Hf2Ti3Mo in R-3m | ML-r2SCAN | Poisson ratio 0.37
cubic Y6Lu2O in Fm-3m | ML-r2SCAN | Poisson ratio 0.27